According to ML-r²SCAN, rhombohedral InPdBr3 [R3c, rhombohedral] has an enthalpy of formation of -0.59 eV per atom.